Calculated results with some random noise added

compound	space group	case	functional	binding energy (positive if they attract) (Sc_Hf(-1) + Si_Hf(+1) → Sc_Hf–Si_Hf(0)) [eV]
HfO2	Pca21, no. 29	Si_Hf–Sc_Hf complex	approximate HSE	0.81